{"compound": "Cs4Rb3NaH8", "space_group": "R-3m", "method": "ML-r2SCAN+rVV10 shifted to the HSE06 gap", "index of refraction at 589 nm": 1.7}
{"compound": "ordered Ga1.75Al0.25O3", "space_group": "R-3", "method": "ML-r2SCAN+rVV10 shifted to the HSE06 gap", "index of refraction at 589 nm": 1.9}
{"compound": "La1 Mg1 N4 Nb1 Zn1", "space_group": "P1", "method": "an ML model of an independent-particle absorption spectrum (r2SCAN, shifted to HSE06's gap)", "index of refraction at 589 nm": 2.6}
{"compound": "rubidium fluorosulfite (RbSO2F)", "space_group": "P21/m", "method": "ML-r2SCAN+rVV10 shifted to the HSE06 gap", "index of refraction at 589 nm": 1.6}